Q: What does ML-r2SCAN+rVV10 give for a dilute solid solution of iridium in Sb [No. 12]?
A: The heat of solution from its element is 0.4 eV.

Task: estimate the ML-HSE06 with spin–orbit coupling result for the junction between ZnSe and SiGe (90.625% Ge) on a (001) AlAs substrate (remark: this method failed a lab check).
Answer: electron barrier from the first layer into the second -0.1 eV

Q: What does ML-r2SCAN with HSE06 band edges give for the point defect As_S in CuInSiS4 [No. 82] (remark: further charges may be stable)?
A: The transition level above valence band (+1/0) is 0.4 eV.

Task: estimate the ML-r2SCAN with HSE06 band edges result for the point defect N_O in NASICON-type NaHf2(AsO4)3 (in the growth that favours it most) (remark: further charges may be stable).
Answer: formation energy with Fermi level in mid gap 3.5 eV

Task: estimate the ML-r²SCAN result for YGe/CdSe(0001).
Answer: interface energy -1.4 J/m²

Task: estimate the ML-r²SCAN result for the Zr5Zn3B (0001) surface [No. 193].
Answer: work function 3.4 eV

Task: estimate the ML-HSE06 with spin–orbit coupling result for the junction between AlAsSb (50% Sb) and AlGaSb (37.5% Al) on a (001) AlAs substrate (remark: this method failed a lab check).
Answer: electron barrier from the first layer into the second 0.1 eV

Q: What does ML-r²SCAN give for Rb2ZnSiTe2S2 [No. 42] (temperature: 300)?
A: The mean lattice thermal conductivity with one isotope of each element at 300 K by the Boltzmann equation in r2SCAN is 0.8 W/(m K).

Q: What does ML-r2SCAN+rVV10 give for Fr4K2Y2CdBr14 [No. 12]?
A: The hole mass is 4 m_e.

Q: What does ML-r2SCAN+D3 give for a-Ga8As6Ge73Se13 (remark: a learned potential made the glass)?
A: The estimated gap without tail states is 1.3 eV.

Task: estimate the ML-r²SCAN result for a-Nb56S15Te22Se7 (remark: a learned potential made the glass).
Answer: static dielectric constant 19

Task: estimate the ML-r²SCAN result for the (043) surface of Ag3IrO [Cmcm].
Answer: surface energy 0.9 J/m2

Q: What does ML-r²SCAN give for the a-SiO2/a-HfO2 heterostructure with a ternary oxide interlayer of 50 cation% Mg and 50 cation% W (remark: a learned potential made the glass; this method failed a lab check; the HfO2 is largely crystalline)?
A: The threshold shift is -0.20 V.

Q: What does ML-r²SCAN give for the neutral point defect v_Ti in Ca3Ga3TaTi2O14 [No. 150] (Ti-rich)?
A: The defect formation energy is 14.5 eV.

Q: What does ML-r2SCAN+rVV10 give for K4LaCe3S8 [R-3m]?
A: The hole mass is 48 m_e.

Task: estimate the ML-r2SCAN+rVV10 result for amorphous Zn65Ga17In10Sn8 oxide (remark: a learned potential made the glass).
Answer: Young's modulus 101 GPa

Task: estimate the ML-r2SCAN+rVV10 with HSE06 band edges result for the cubic BaF2(111)/SiC(110) [F-43m] interface.
Answer: valence offset (film less substrate) -4.9 eV

Q: What does ML-r2SCAN, quasi-harmonic to first order give for TiZr2N4 [Fd-3m]?
A: The mean linear thermal expansion at 300 K by r2SCAN is 7 10⁻⁶/K.

Q: What does ML-r2SCAN+rVV10 with HSE06 band edges give for Cu(111) in contact with LaScO3(001) (orthorhombic perovskite type)?
A: The electron barrier is 2.5 eV.

Q: What does ML-r2SCAN+rVV10 give for hexagonal CdS(10-10)/monoclinic MgGeO3(110) (remark: this method failed a lab check)?
A: The work of separation is 0.6 J/m².

Task: estimate the ML-r²SCAN result for Y9Mn9Co13Ge9 [Amm2].
Answer: estimated band gap 0.0 eV

Q: What does ML-r²SCAN give for a crystalline TlCa gate electrode on a-ZrO2 (remark: a learned potential made the glass)?
A: The unrelaxed work of separation is 2.7 J/m².

Task: estimate the ML-r2SCAN+rVV10 result for a-Si0.68Ca0.25Zr0.07O0.893N0.571 (remark: a learned potential made the glass).
Answer: Young's modulus 113 GPa

Task: estimate the ML-HSE06 with spin–orbit coupling result for the junction between InAsP (75% P) and Hg0.125Cd0.8125Mg0.0625S0.9375Se0.0625 on a (001) AlAs0.3125Sb0.6875 substrate (remark: this method failed a lab check).
Answer: hole barrier from the first layer into the second 0.8 eV

Task: estimate the ML-r²SCAN result for SrMnGeO4 [P212121].
Answer: static permittivity 11

Task: estimate the ML-r²SCAN result for the neutral point defect v_O in AgSrFeReO6 [No. 4] (O-rich).
Answer: defect formation energy 3.6 eV

Task: estimate the ML-r²SCAN result for RaTiO3 [P63/mmc].
Answer: bulk modulus 141 GPa

Q: What does ML-r2SCAN+rVV10 with HSE06 band edges give for monolayer SnSe on ZrSiS (remark: this method failed a lab check)?
A: The electron barrier is 1.3 eV.

Q: What does ML-r2SCAN+rVV10 with HSE06 band edges give for the point defect v_Si in SiS2 [No. 137] (remark: further charges may be stable)?
A: The transition level above valence band (+1/0) is 0.5 eV.

Q: What does ML-r²SCAN give for Pb/In2AsP(110)?
A: The interface energy is 0.5 J/m².

Task: estimate the ML-r²SCAN result for the Ti2FePd (001) surface [No. 123].
Answer: surface energy 1.9 J/m2

Task: estimate the ML-r²SCAN result for W2Ni3P [No. 166].
Answer: bulk modulus 297 GPa